Estimates for ideal, clean interfaces

Within estimated r2SCAN+rVV10, FePt(100) on top of TiAlN2(001) [rock salt (100)] is found to have a work of separation per unit area of 2.98 J/m².
Ag2SiS3(001) on top of InGaSb2(001) [zincblende (100)] was studied in estimated r2SCAN+rVV10, where its work of separation per unit area equals 1.1 J/m².